{"compound": "Na2PdRh2S6", "space_group": "P-1", "method": "ML-r²SCAN+SOC", "valence-band spin splitting [meV]": 0.00}
{"compound": "HgPoTeO₆", "space_group": "No. 163", "method": "ML-r²SCAN+SOC", "valence-band spin splitting [meV]": 0.00}
{"compound": "La4Y9Fe3O24", "space_group": "P31", "method": "ML-r²SCAN+SOC", "valence-band spin splitting [meV]": 0.25}
{"compound": "C₁₄H₁₄B₂N₂NiF₈S₄", "space_group": "No. 2", "method": "ML-r²SCAN+SOC", "valence-band spin splitting [meV]": 0.00}
{"compound": "Ca₈P₃NBr₄", "space_group": "No. 25", "method": "ML-r²SCAN+SOC", "valence-band spin splitting [meV]": 0.00}
{"compound": "Bi₃Ni₂CsO₇", "space_group": "No. 14", "method": "ML-r²SCAN+SOC", "valence-band spin splitting [meV]": 0.00}
{"compound": "TaMgSrN₃", "space_group": "No. 11", "method": "ML-r²SCAN+SOC", "valence-band spin splitting [meV]": 0.00}
{"compound": "SnTi₂O₆", "space_group": "No. 140", "method": "ML-r²SCAN+SOC", "valence-band spin splitting [meV]": 0.00}
{"compound": "Cs₃ReO₂C₄P₄", "space_group": "No. 2", "method": "ML-r²SCAN+SOC", "valence-band spin splitting [meV]": 0.00}
{"compound": "Na3VSeS3", "space_group": "R3m", "method": "ML-r²SCAN+SOC", "valence-band spin splitting [meV]": 0.00}
{"compound": "Pa₂Rb₃I₉", "space_group": "No. 194", "method": "ML-r²SCAN+SOC", "valence-band spin splitting [meV]": 0.00}
{"compound": "Ga₆Nd₃Ge₄Te₁₈", "space_group": "No. 76", "method": "ML-r²SCAN+SOC", "valence-band spin splitting [meV]": 21.37}
{"compound": "VNb₃U₄K₄O₂₄", "space_group": "No. 5", "method": "ML-r²SCAN+SOC", "valence-band spin splitting [meV]": 7.40}
{"compound": "Li₃TeS₃Br", "space_group": "No. 160", "method": "ML-r²SCAN+SOC", "valence-band spin splitting [meV]": 0.76}
{"compound": "H18C21SeN2O7", "space_group": "P-42m", "method": "ML-r²SCAN+SOC", "valence-band spin splitting [meV]": 0.01}
{"compound": "Ag₂TeCl₆", "space_group": "No. 162", "method": "ML-r²SCAN+SOC", "valence-band spin splitting [meV]": 0.00}
{"compound": "C7H3IFBaO3", "space_group": "P21", "method": "ML-r²SCAN+SOC", "valence-band spin splitting [meV]": 2.37}
{"compound": "Ge2ZnO2N2", "space_group": "C2/m", "method": "ML-r²SCAN+SOC", "valence-band spin splitting [meV]": 0.00}
{"compound": "Li₄SiSbPS₅", "space_group": "No. 9", "method": "ML-r²SCAN+SOC", "valence-band spin splitting [meV]": 0.82}
{"compound": "V₂ZnO₆", "space_group": "No. 2", "method": "ML-r²SCAN+SOC", "valence-band spin splitting [meV]": 0.00}
{"compound": "C₂₀F₁₈OS", "space_group": "No. 4", "method": "ML-r²SCAN+SOC", "valence-band spin splitting [meV]": 0.01}
{"compound": "Sn₃Se₂O₆Cl₂", "space_group": "No. 12", "method": "ML-r²SCAN+SOC", "valence-band spin splitting [meV]": 0.00}
{"compound": "K3LaY2Se6", "space_group": "C2/m", "method": "ML-r²SCAN+SOC", "valence-band spin splitting [meV]": 0.00}
{"compound": "AgNbMoO6", "space_group": "P-1", "method": "ML-r²SCAN+SOC", "valence-band spin splitting [meV]": 0.00}
{"compound": "Se₇H₁₄Cl₂O₃", "space_group": "No. 31", "method": "ML-r²SCAN+SOC", "valence-band spin splitting [meV]": 0.61}
{"compound": "Ba2Sr3H2F8", "space_group": "Immm", "method": "ML-r²SCAN+SOC", "valence-band spin splitting [meV]": 0.00}
{"compound": "Na2PtTeO6", "space_group": "P-31c", "method": "ML-r²SCAN+SOC", "valence-band spin splitting [meV]": 0.00}
{"compound": "Cr₂OS₂", "space_group": "No. 11", "method": "ML-r²SCAN+SOC", "valence-band spin splitting [meV]": 0.00}
{"compound": "Bi₂Hg₂LiNaF₁₂", "space_group": "No. 19", "method": "ML-r²SCAN+SOC", "valence-band spin splitting [meV]": 2.01}
{"compound": "RbCs₂AsO₄", "space_group": "No. 44", "method": "ML-r²SCAN+SOC", "valence-band spin splitting [meV]": 0.16}
{"compound": "PbLa2S4", "space_group": "I-43m", "method": "ML-r²SCAN+SOC", "valence-band spin splitting [meV]": 0.03}
{"compound": "BaAg₂CsCl₅", "space_group": "No. 123", "method": "ML-r²SCAN+SOC", "valence-band spin splitting [meV]": 0.00}